Estimates for ideal, clean interfaces

surrogate r2SCAN+rVV10 gives MgBr2(0001) covered by Pt3Ge(101) (remark: this method failed a lab check: work of separation) a work of interfacial separation of 0.36 J/m2.
surrogate r2SCAN+rVV10 gives Im-3m Fe(110) on F-43m BN(100) (remark: this method failed a lab check: work of separation) a work of interfacial separation of 3.45 J/m2.
surrogate r2SCAN+rVV10 gives Pt5Se4(001) covered by Bi(01-12) a work of interfacial separation of 0.88 J/m2.
surrogate r2SCAN+rVV10 predicts that V6Si5(110) covered by Pd(100) has a work of interfacial separation of 4.66 J/m2.
surrogate r2SCAN+rVV10 predicts that FeNi(001) covered by hexagonal NbN(10-10) has a work of interfacial separation of 3.7 J/m2.
surrogate r2SCAN+rVV10 gives BaMoO3(110) covered by PtAl(110) a work of interfacial separation of 1.64 J/m2.
surrogate r2SCAN+rVV10 gives P21/m TiS3(001) on Pbca HfO2(010) a work of interfacial separation of 0.31 J/m2.
surrogate r2SCAN+rVV10 gives La(111)/LaScO3(001) (remark: this method failed a lab check: a work of adhesion's change between two substrates) a work of separation (WoS) of 1.45 J/m2.
surrogate r2SCAN+rVV10 gives Fm-3m Co2MnAl(100) on Cmcm Sr3Sn2O7(100) (remark: this method failed a lab check: work of separation) a work of interfacial separation of 1.45 J/m2.
surrogate r2SCAN+rVV10 gives ZnO2H2(101) covered by Mo5Si3(100) (remark: this method failed a lab check: work of separation) a work of interfacial separation of 1.57 J/m2.
surrogate r2SCAN+rVV10 gives LaH2(111) covered by Al(111) a work of interfacial separation of 1.53 J/m2.
surrogate r2SCAN+rVV10 predicts that SbI3(01-12) covered by PaN(100) (remark: this method failed a lab check: work of separation) has a work of interfacial separation of 1.73 J/m2.
surrogate r2SCAN+rVV10 gives TaON(100) covered by Sr3SnO(100) (remark: this method failed a lab check: work of separation) a work of interfacial separation of 2.25 J/m2.
surrogate r2SCAN+rVV10 predicts that K(110)/LiYF4(101) (remark: this method failed a lab check: a work of adhesion's change between two substrates) has a work of separation (WoS) of 0.42 J/m2.
surrogate r2SCAN+rVV10 gives Ba(110)/rock salt-type TaN(001) (remark: this method has passed no lab check, and failed one on pairs that react) a work of separation (WoS) of 1.18 J/m2.
surrogate r2SCAN+rVV10 predicts that TiAl3(001) covered by Fe3Si(110) has a work of interfacial separation of 3.69 J/m2.
surrogate r2SCAN+rVV10 gives WSe2(0001) covered by TlSbTe2(0001) a work of interfacial separation of 0.25 J/m2.
surrogate r2SCAN+rVV10 gives VTc(111) covered by PdAs2(111) a work of interfacial separation of 4.19 J/m2.
surrogate r2SCAN+rVV10 gives GeSe(001) covered by MoO3(100) a work of interfacial separation of 0.26 J/m2.
surrogate r2SCAN+rVV10 predicts that BaAg5(10-10) covered by TiTe2(0001) has a work of interfacial separation of 1.16 J/m2.
surrogate r2SCAN+rVV10 gives C2/m CuAl(10-1) on Pnma ZrPtGe(101) a work of interfacial separation of 3.2 J/m2.
surrogate r2SCAN+rVV10 gives Ti5Si3(10-10) covered by YB12(100) a work of interfacial separation of 4.55 J/m2.
surrogate r2SCAN+rVV10 predicts that Pd(111) on ZrC(110) (rock salt structure) (remark: this method has passed no lab check, and failed one on pairs that react) has a work of separation (WoS) of 4.5 J/m2.
surrogate r2SCAN+rVV10 gives P4/mmm TiAlN2(001) [rock salt (100)] on P-3m1 Ba5Nb4O15(0001) (remark: this method failed a lab check: work of separation) a work of interfacial separation of 1.13 J/m2.
surrogate r2SCAN+rVV10 gives LiCoO2(10-14) covered by Bi2O2Se(112) a work of interfacial separation of 0.81 J/m2.
surrogate r2SCAN+rVV10 predicts that Pmmn Ag3Sn(100) on P-3m1 La2O3(0001) (remark: this method failed a lab check: work of separation) has a work of interfacial separation of 0.6 J/m2.
surrogate r2SCAN+rVV10 predicts that Mo(110) covered by TbHg(110) has a work of interfacial separation of 3.21 J/m2.
surrogate r2SCAN+rVV10 gives monoclinic HfO2(10-1) covered by LaSeF(10-10) a work of interfacial separation of 0.89 J/m2.
surrogate r2SCAN+rVV10 gives Ca2PI(0001) covered by Ni2Si(101) (remark: this method failed a lab check: work of separation) a work of interfacial separation of 0.47 J/m2.
surrogate r2SCAN+rVV10 gives SrNbO3(100) covered by Na(110) a work of interfacial separation of 0.75 J/m2.
surrogate r2SCAN+rVV10 predicts that RbI(100) covered by NaF(100) has a work of interfacial separation of 0.22 J/m2.
surrogate r2SCAN+rVV10 predicts that PtS(001) covered by CoAl(110) (remark: this method failed a lab check: work of separation) has a work of interfacial separation of 2.05 J/m2.